According to ML-r²SCAN+rVV10, TePtMg2 in R3m has a transverse sound speed of 1.63 km/s. According to ML-r2SCAN meta-GGA, NbTa3Zn3 in No. 191 has a highest plasma frequency of 3.81 eV. According to ML-r2SCAN meta-GGA, In5Ni6Ti in No. 71 has a sunlight absorbed by an opaque piece of 42.5 %. According to ML-r²SCAN+rVV10 shifted to the HSE06 gap, AsBCa3O3 in No. 194 has a refractive index at long wavelengths of 2.20. At the ML-r²SCAN+rVV10 level, CdCuS3Sc in No. 160 (for T = 300 K) shows a lattice thermal conductivity of 3.43 W/(m K). At the ML-r²SCAN+U shifted to the HSE06 gap level, Ag4F11FeMgZn in No. 15 shows an onset of direct absorption at 10 per μm of 4.70 eV. According to ML-r²SCAN + spin-orbit coupling, O12Sc2W3 in No. 60 has a conduction spin splitting coefficient α of 0.0000 eV Å. At the ML-r2SCAN meta-GGA level, Re3V2 in No. 2 shows a volume of 13.9 Å³/atom. According to ML-HSE06 hybrid DFT, AgNiNbO4 in P4122 has a lead of parallel spins over the best other order of -2 meV per magnetic atom. According to ML-r2SCAN meta-GGA, Ni9Ti2Zn in No. 123 has an interband ε2 (0.5 eV) of 27.4. At the ML-r²SCAN+U shifted to the HSE06 gap level, Fe2MgO16P4Sr2 in No. 6 shows an onset of direct absorption at 1 per μm of 3.78 eV. At the ML-r²SCAN+rVV10 level, Mo2O7Te in No. 2 shows a volume of 13.3 Å³/atom. At the ML-r²SCAN+U shifted to the HSE06 gap level, Cs2FeO8W2 in No. 2 shows a birefringence at long wavelengths of 0.044. According to ML-r2SCAN meta-GGA, OScTi3 in No. 221 has an interband ε2 (0.5 eV) of 46. At the ML-DD-r²SCANH with spin-orbit coupling level, HK in No. 221 shows an excess of the least direct gap over the band gap by DD-r2SCANH of 0.183 eV. At the ML-r²SCAN+rVV10 level, Ba8Cu3N5Ti4 in No. 71 shows a reflectance (650 nm) of 39.1 %.